Surrogate-model predictions

Task: estimate the ML-HSE result for an interstitial copper atom next to substitutional manganese on the hafnium site in orthorhombic HfO2 [Pca21].
Answer: binding energy (positive if they attract) (Mn_Hf(-2) + Cu_i(+1) → Mn_Hf–Cu_i(-1)) 1.1 eV

Task: estimate the estimated HSE result for substitutional nitrogen on the carbon site next to substitutional gallium on the silicon site in 3C-SiC [F-43m].
Answer: binding energy (positive if they attract) (Ga_Si(-1) + N_C(+1) → Ga_Si–N_C(0)) 0.94 eV